## NiPtAl [P2/m]
ML-r2SCAN meta-GGA results
worst-axis ρ0λ: 16.9 ×10⁻¹⁶ Ω m²

## Rh8Pd2Sn [No. 12]
ML-r2SCAN meta-GGA results
worst-axis ρ0λ: 12.1 ×10⁻¹⁶ Ω m²